Within ML-hybrid DFT (HSE06), a (11-20) slab of GeO₆SbTl (space group P312, No. 149) (from the bulk band edges) is found to have an ionization energy of 9.07 eV. Within ML-r2SCAN+rVV10, a (100) slab of CuInS₅Sb₂ (space group Cmc2₁, No. 36) (from the bulk band edges) is found to have an ionization energy of 5.24 eV. Within ML-r2SCAN+U, the (10-10) surface of MnSi2B2O8 (space group P321) (from the bulk band edges) is found to have an ionization energy of 7.50 eV. A (01-1) slab of Sr₉Sc₂H₂CO₁₃ (space group P-1, No. 2) (from the bulk band edges) was studied in ML-hybrid DFT (HSE06), where its ionization energy equals 4.81 eV. Within ML-hybrid DFT (HSE06), a (-122) slab of Na₃Ir(NO₂)₆ (sodium hexanitritoiridate(III)) (space group P1, No. 1) (from the bulk band edges) is found to have an ionization energy of 7.06 eV. Within ML-hybrid DFT (HSE06), a (110) slab of CaGaRbTe₃ (space group Cmcm, No. 63) (from the bulk band edges) is found to have an ionization energy of 4.73 eV. A (101) slab of Cl₅CsSn₂ (space group I4/mcm, No. 140) (from the bulk band edges) was studied in ML-hybrid DFT (HSE06), where its ionization energy equals 6.84 eV. Within ML-hybrid DFT (HSE06), the (010) surface of ZnIO4·H2O (space group C2/c) (from the bulk band edges) is found to have an ionization energy of 8.37 eV.